# Learned estimates of DFT results (not first-principles results)

tetragonal K₂FeAlO₄ in I-4 by ML-HSE06 hybrid DFT => predicted energy gap 4.6 eV
tetragonal ordered In₀.₅Al₀.₅P in P-4m2, In monovacancy (V_In), growth conditions giving the lowest defect formation energy by ML-r2SCAN with HSE06 band edges (remark: further charges may be stable) => defect formation energy at mid-gap 3.3 eV
tetragonal Cu₂ZnGeSe₄(110) surface in I-42m, from the bulk band edges by ML-HSE06 hybrid DFT => IP 5.8 eV
BaNiCu in P21/m by ML-r2SCAN+rVV10 => elastic shear modulus 12 GPa